Estimated by a model fitted to DFT

crystal & theory & remark & work of separation (WoS) [J/m2] \\
\hline
PaN(111)/AlInAs$_{2}$(100) [zincblende (110)] interface & ML-estimated r²SCAN+rVV10 & this method failed a lab check: work of separation & 2.3 \\
PdTe(0001)/Ni$_{3}$Ge(100) interface & ML-estimated r²SCAN+rVV10 & - & 3.28 \\
I4/mmm Rb2HgO2(001) on Pca21 PtGeSe(010) & ML-estimated r²SCAN+rVV10 & - & 0.29 \\
PbSe(110)/cubic GeTe(110) interface & ML-estimated r²SCAN+rVV10 & - & 0.88 \\